Learned estimates of DFT results for known or invented materials.

ML-r2SCAN and r2SCAN+rVV10 run on CH3NH3AsO2·H2O (P21) finished: ε_inf = 2.70
ML-r2SCAN run on As5BeGe3Ir (P1) finished: high-frequency dielectric constant ε∞ (r2SCAN) = 16.7
ML-r2SCAN run on NbO6PSr (P312) finished: ε_inf = 3.67
ML-r2SCAN+U and HSE06 run on Co5Ni3O20P4 (Pmm2) finished: ε_inf = 3.65
ML-r2SCAN and HSE06 run on KTe2Ti (P-3m1) finished: ε_inf = 7.74
ML-r2SCAN run on Cu2O4Zn (I41/amd) finished: ε_inf = 7.30
ML-HSE06 run on F18In3Rh2Y (C2/c) finished: ε_inf = 2.44
ML-r2SCAN and r2SCAN+rVV10 run on Nb2O10SW (P1) finished: ε_inf = 4.86
ML-r2SCANh run on CaGa3LaO7 (P21/c) finished: ε_inf = 3.29
ML-HSEsol run on Ca2Li4S3Si2 (R-3m) finished: ε_inf = 5.95
ML-r2SCAN run on CMgN3Y (R3m) finished: high-frequency dielectric constant ε∞ (r2SCAN) = 4.41
ML-r2SCAN run on SnP2N4 (Cmm2) finished: ε_inf = 5.14
ML-HSE06 run on CdP4 (P21/c) finished: ε_inf = 10.5
ML-r2SCAN and r2SCAN+rVV10 run on GeS4Sr3 (Pmn21) finished: ε_inf = 5.26
ML-r2SCAN+rVV10 and HSE06 run on VC10N2H8Br3 (I222) finished: ε_inf = 3.37
ML-r2SCAN run on AsGaGe6 (I-42m) finished: high-frequency dielectric constant ε∞ (r2SCAN) = 16.7
ML-HSE06 run on Ga2LuS6 (Fdd2) finished: ε_inf = 5.08
ML-r2SCAN run on PdSnS (P213) finished: ε_inf = 26.7
ML-r2SCAN run on Ag2Ba2Te5Th (C2/m) finished: ε_inf = 8.01
ML-r2SCAN run on AlNbO4 (C2/c) finished: ε_inf = 4.27
ML-r2SCAN0 run on Ge4K2O9 (P212121) finished: ε_inf = 2.60
ML-r2SCAN run on ordered Ba3Sb0.5P1.5 (I-42d) finished: ε_inf = 8.2
ML-r2SCAN run on Mg7O32PbZn24 (P1) finished: ε_inf = 4.05
ML-r2SCAN run on Cs2K2NaLiHg2Cl10 (P-1) finished: high-frequency dielectric constant ε∞ (r2SCAN) = 2.76
ML-HSE06 run on Na5NbO5 (C2/c) finished: ε_inf = 2.73
ML-HSE06, on the structure from r2SCAN run on B2O3 (Pbcn) finished: ε_inf = 3.00
ML-r2SCAN and r2SCAN+rVV10 run on Be2TeSe (P3m1) finished: ε_inf = 6.27
ML-HSE06 run on Ce2O7SrTi (C2) finished: ε_inf = 4.61
ML-r2SCAN+U and HSE06 run on BaF10H2Ni4O8S2 (P-1) finished: ε_inf = 2.43
ML-r2SCAN run on GeLi2S4Zn (I-4) finished: high-frequency dielectric constant ε∞ (r2SCAN) = 4.62
ML-r2SCAN run on AsKTe (R-3m) finished: ε_inf = 6.42
ML-HSE06 run on W4O3F9 (C2) finished: ε_inf = 4.93